MgAl2GeP4 [I-4, No. 82] | ML-DFT (r2SCAN) | bulk elastic modulus: 81 GPa